Estimates, from a fitted model

Columns: ML-estimated Debye temperature [K]; ML-estimated ΔH_f [eV/atom]; ML-estimated melting point [kelvin]
YCu0.4Te1.7S0.3 (No. 57): 213, -1.32, 1495
BaPd3Si (No. 109): 206, -0.72, 1423
Ga1.88Sb0.12Pt: 225, -0.57, 1144
La0.4Nd0.6Cu0.4Te2: 208, -1.34, 1514
Ni0.6Zn0.4O: 544, -1.46, 1946
PdPt2 (Fd-3m): 255, -0.01, 1884
SrMgBi: 203, -0.72, 1338
Sr2ReSiPdO8: 362, -2.49, 1594
Ag9PbP9S19: 192, -0.27, 858
InRh2P2: 318, -0.61, 1383
Sb2W (I4/mmm): 284, 0.07, 1546
La0.96Eu0.04Au2: 148, -0.77, 1501
Mn5Ge0.9B2P0.1: 539, -0.33, 1659
YCoSbTe4: 182, -0.64, 1149
Yb1.5Ce1.5Bi4Pt3 (No. 220): 182, -0.91, 1488
NbFeC2: 685, -0.26, 2085
AgRhPb: 191, -0.03, 1054
SRu4Au12: 181, 0.15, 1307
GeHfPd: 336, -0.88, 1919
AsPt2: 198, -0.27, 1301
TaB2Rh2: 328, -0.59, 1954
Sn0.8Bi0.2Pd2: 212, -0.51, 1319
GaPtO4: 481, -1.25, 1471
Fe0.9Ni0.1: 421, -0.01, 1644